Predictions of a model fitted to DFT for real and hypothetical materials

ML-DFT-r2SCAN run on Si2Zn2Al (Imma) finished: Im ε_inter at ħω = 3 eV = 25.2
ML-DFT-r2SCAN run on cubic Ge6Np4Ru7 (Im-3m, No. 229) finished: Im ε_inter at ħω = 3 eV = 18.6
ML-DFT-r2SCAN run on SrMoO2N (Pmma) finished: Im ε_inter at ħω = 3 eV = 2.20
ML-r2SCAN+rVV10 run on Ba2La3TmNi3Ge4Au3 (Amm2) finished: Im ε_inter at ħω = 3 eV = 10.4
ML-DFT-r2SCAN run on orthorhombic AuC4Sc3 (Immm, No. 71) finished: Im ε_inter at ħω = 3 eV = 8.9
ML-r2SCAN+U run on tetragonal BiMnO4 (I41md, No. 109) finished: Im ε_inter at ħω = 3 eV = 4.04
ML-DFT-r2SCAN run on orthorhombic Au3Ca4In (Pmm2, No. 25) finished: Im ε_inter at ħω = 3 eV = 5.62
ML-DFT-r2SCAN run on ScNi4Ge (Cmmm) finished: Im ε_inter at ħω = 3 eV = 10.7
ML-DFT-r2SCAN run on CaTiNi2Zn (C2/m) finished: Im ε_inter at ħω = 3 eV = 14.3
ML-DFT-r2SCAN run on tetragonal Ag4Cu (I4/mmm, No. 139) finished: Im ε_inter at ħω = 3 eV = 2.59
ML-DFT-r2SCAN run on tetragonal Ca2Ga3InSn4 (P-4m2, No. 115) finished: Im ε_inter at ħω = 3 eV = 19.1
ML-r2SCAN+rVV10 run on orthorhombic Bi3InTe (Cmmm, No. 65) finished: Im ε_inter at ħω = 3 eV = 13.4
ML-DFT-r2SCAN run on orthorhombic Al2B2Cr2Ir (Cmmm, No. 65) finished: Im ε_inter at ħω = 3 eV = 15.8
ML-DFT-r2SCAN run on rhombohedral Ge16Sn14Ta (R-3m, No. 166) finished: Im ε_inter at ħω = 3 eV = 21.2
ML-r2SCAN+U run on BiCrO4 (Fddd) finished: Im ε_inter at ħω = 3 eV = 3.03
ML-DFT-r2SCAN run on rhombohedral Ba2Ga2Ir7 (R3m, No. 160) finished: Im ε_inter at ħω = 3 eV = 13.1
ML-DFT-r2SCAN run on monoclinic InMg3Rh4 (Pm, No. 6) finished: Im ε_inter at ħω = 3 eV = 9.1
ML-DFT-r2SCAN run on monoclinic BeNi2Pd8 (C2/m, No. 12) finished: Im ε_inter at ħω = 3 eV = 10.5
ML-DFT-r2SCAN run on monoclinic Al8InRh12SbSn2 (Pm, No. 6) finished: Im ε_inter at ħω = 3 eV = 11.4
ML-DFT-r2SCAN run on orthorhombic Al6Au6Nd9Pd (Amm2, No. 38) finished: Im ε_inter at ħω = 3 eV = 11.3
ML-DFT-r2SCAN run on LaCaAu2Sn (I-4m2) finished: Im ε_inter at ħω = 3 eV = 8.8
ML-DFT-r2SCAN run on tetragonal Au7Ba2In (P-4m2, No. 115) finished: Im ε_inter at ħω = 3 eV = 7.14
ML-DFT-r2SCAN run on Ti2VN3 (P2/c) finished: Im ε_inter at ħω = 3 eV = 6.26
ML-DFT-r2SCAN run on tetragonal Al27Ca2La6Ni5Sr6 (P4/mmm, No. 123) finished: Im ε_inter at ħω = 3 eV = 14.0